Surrogate-model predictions (not simulated directly):

ML-r2SCAN run on MnPtAl (space group P6₃/mmc, #194) finished: predicted bandgap energy = 0.0 eV
ML-r2SCAN+rVV10 run on ordered In₀.₅Al₀.₅P (space group I4̄2d, #122), Al and In on each other's sites, charge: 0 finished: E_f (close antisite pair) = 0.2 eV